Estimated by a model fitted to DFT

surrogate r2SCAN+rVV10 run on I4/mmm WSi2 (001) on C2/m Sc2Si2O7 (110) (remark: this method failed a lab check: work of separation) finished: work of separation = 1.27 J/m²
surrogate r2SCAN+rVV10 run on P63/mmc Ti (10-10) on Fm-3m Au (100) finished: work of separation = 4.18 J/m²
surrogate r2SCAN+rVV10 run on I41/amd Mo2N (001) on Pm-3m LaPd3 (110) finished: work of separation = 2.98 J/m²
surrogate r2SCAN+rVV10 run on P-31m Ta2N (10-10) on P6422 TaSi2 (10-11) finished: work of separation = 3.79 J/m²
surrogate r2SCAN+rVV10 run on P-6m2 MoP (10-11) on P63mc ZnO (10-10) (remark: this method failed a lab check: work of separation) finished: work of separation = 1.79 J/m²
surrogate r2SCAN+rVV10 run on Pnma ZrGe (001) on I4/m Zr5Te4 (100) finished: work of separation = 1.11 J/m²
surrogate r2SCAN+rVV10 run on P6/mmm ScB2 (0001) on P63/mmc Ru (0001) finished: work of separation = 5.66 J/m²
surrogate r2SCAN+rVV10 run on Pnma Co2Si (100) on R-3c Ni3C (11-23) finished: work of separation = 4.3 J/m²
surrogate r2SCAN+rVV10 run on Pnma GeS (100) on C2/m Ga2O3 (100) finished: work of separation = 0.45 J/m²
surrogate r2SCAN+rVV10 run on P4/mmm TiAl (110) on I41/a BaWO4 (001) (remark: this method failed a lab check: work of separation) finished: work of separation = 1.37 J/m²
surrogate r2SCAN+rVV10 run on P4/nmm LiOH (001) on Cmme Pb2OClF (010) finished: work of separation = 0.16 J/m²
surrogate r2SCAN+rVV10 run on I4/mmm WSi2 (001) on P63/mmc C (0001) finished: work of separation = 0.5 J/m²
surrogate r2SCAN+rVV10 run on Cmcm YGe3 (010) on F-43m InAs (110) (remark: this method failed a lab check: work of separation) finished: work of separation = 1.46 J/m²
surrogate r2SCAN+rVV10 run on Fm-3m Li2S(110) on Pnma La2TiO5(001) finished: work of separation = 1.33 J/m²
surrogate r2SCAN+rVV10 run on Pd(111) on KBr(110) (rock salt structure) (remark: this method failed a lab check: a work of adhesion's change between two substrates) finished: work of separation = 0.63 J/m²
surrogate r2SCAN+rVV10 run on R-3m AgScO2 (01-12) on R-3m AgInO2 (01-12) finished: work of separation = 1.9 J/m²